Surrogate-model predictions

Q: What does ML-estimated r2SCAN+rVV10 give for the fluorite CaF2(111)/rhombohedral BiI3(0001) interface?
A: The work of separation is 0.21 J/m².

Task: estimate the ML-estimated r2SCAN+rVV10 result for Pm-3m LaB6(111) on P63/mmc LiNbO2(0001) (remark: this method failed a lab check: work of separation).
Answer: work of separation 0.97 J/m²

Q: What does ML-estimated r2SCAN+rVV10 give for the cubic TaC(100)/tetragonal HgCdTe2(001) [zincblende (100)] interface (remark: this method failed a lab check: work of separation)?
A: The work of separation is 0.79 J/m².

Task: estimate the ML-estimated r2SCAN+rVV10 result for the hexagonal YB2(11-20)/rhombohedral Sr2NBr(0001) interface (remark: this method failed a lab check: work of separation).
Answer: work of separation 0.6 J/m²

Q: What does ML-estimated r2SCAN+rVV10 give for a film of Ca(001) on TiO2-terminated BaTiO3(001) (remark: this method failed a lab check: a work of adhesion's change between two substrates)?
A: The work of separation is 2.63 J/m².

Task: estimate the ML-estimated r2SCAN+rVV10 result for the L21 Co2FeAl(100)/cubic GaP(110) interface (remark: this method failed a lab check: work of separation).
Answer: work of separation 3.13 J/m²

Task: estimate the ML-estimated r2SCAN+rVV10 result for the WC-type MoP(10-11)/orthorhombic PdSi(011) interface.
Answer: work of separation 2.8 J/m²

Q: What does ML-estimated r2SCAN+rVV10 give for the orthorhombic Sr2PdO3(001)/cubic InP(111)B interface?
A: The work of separation is 0.85 J/m².

Task: estimate the ML-estimated r2SCAN+rVV10 result for the rhombohedral CaCO3(0001)/orthorhombic Ca3VN3(010) interface.
Answer: work of separation 0.73 J/m²

Task: estimate the ML-estimated r2SCAN+rVV10 result for the hexagonal Ta2GaC(0001)/tetragonal Zr2Ni(101) interface.
Answer: work of separation 3.95 J/m²

Task: estimate the ML-estimated r2SCAN+rVV10 result for P21/c MoO2(100) on I4/mmm Pt2Si(101).
Answer: work of separation 1.11 J/m²

Q: What does ML-estimated r2SCAN+rVV10 give for the Cu3Au-type PaIr3(110)/hexagonal MgB2(10-10) interface?
A: The work of separation is 4.71 J/m².

Task: estimate the ML-estimated r2SCAN+rVV10 result for the γ′-Cu3Al(100)/TaN(11-20) (P-6m2) interface.
Answer: work of separation 3.27 J/m²

Task: estimate the ML-estimated r2SCAN+rVV10 result for the hexagonal TlInS2(0001)/cubic Si(100) interface.
Answer: work of separation 0.81 J/m²

Task: estimate the ML-estimated r2SCAN+rVV10 result for P-3m1 Sb2Te(0001) on P-421c Pd4S(001).
Answer: work of separation 2.23 J/m²

Q: What does ML-estimated r2SCAN+rVV10 give for Fm-3m Ir(100) on I4/mcm CoSn2(100)?
A: The work of separation is 3.61 J/m².